NaBa<sub>2</sub>NbO<sub>4</sub>(O<sub>2</sub>) [Pnma] was studied in ML-DFT-HSE06, where its estimated energy gap equals 4.1 eV.